A fitted model's guesses for materials that may not exist (not calculations):

Crystal; Symmetry; System; Theory; Remark; Result
Nb2IrSe6; C2/m; -; ML-r²SCAN+rVV10; -; ω_p 2.17 eV
FeNb2Ir2; Immm; -; ML-r2SCAN meta-GGA; -; shear modulus μ 85 GPa
Y2Co2Zn; Immm; (001) surface; an ML model of the study of adsorption in HSE06 (starting from r²SCAN+rVV10's structures); -; adsorption energy E_ads of H at the HSE06 level -0.68 eV
P63/mmc C(0001) on I4/mcm BaTe2(100); -; -; ML-r²SCAN+rVV10 with HSE06 band edges; this method failed a lab check; electron barrier height 0.93 eV
barium hydroxybromide; Pnma; -; ML-HSE06 hybrid DFT; -; total (electronic + ionic) dielectric constant 9.3
Fm-3m PbS(110) on P-43m Cu3NbS4(110), fit 3; -; -; ML-r²SCAN+rVV10 with HSE06 band edges; -; valence band offset E_v(PbS) − E_v(Cu3NbS4) 0.69 eV
Ta12Ni6Zn; Im-3; (211) surface; ML-r2SCAN meta-GGA; -; work function 4.16 eV
HfIr; Pmma; Ir–Hf antisite pair, charge: 0; ML-r2SCAN meta-GGA; -; energy required to interchange two atoms on nearby lattice sites 3.26 eV
melt-quenched amorphous Si0.75Zr0.18B0.07Ox; -; -; ML-r2SCAN meta-GGA; a learned potential made the glass; DC dielectric constant 5.27
molybdenum; -; single tin impurity atom; ML-r2SCAN meta-GGA; -; enthalpy of dissolution of the solute from its elemental form 0.58 eV
BaTiO3/NaSbO3 on CaTiO3(001); -; -; an ML model of a dielectric-dependent hybrid + spin-orbit coupling; this method failed a lab check; valence band offset E_v(BaTiO3) − E_v(NaSbO3) 1.39 eV
Fr2Cs4Rb3Er3Br18; P1; -; ML-r²SCAN+rVV10; without LO-TO splitting; maximum zone-center phonon frequency (no LO-TO splitting) 190 cm-1
P63/m Nb3S4(10-10) on Ia-3d Y3Al5O12(110); -; -; ML-r²SCAN+rVV10; this method failed a lab check; work of separation 1.71 J m⁻²
Zn2GeSiN4; I-4; sulfur dopant on a nitrogen site (SN); ML-HSE06 hybrid DFT; further charges may be stable; (0/−1) thermodynamic transition level above the valence band edge 3.94 eV
monolayer ZrSe2 on Rh(111); -; -; ML-r²SCAN+rVV10; -; unrelaxed separation energy per unit area 1.57 J m⁻²
Cu4SnSi; Pnma; (102)-oriented surface; ML-DFT (PBEsol); -; surface energy per unit area 1.14 J m⁻²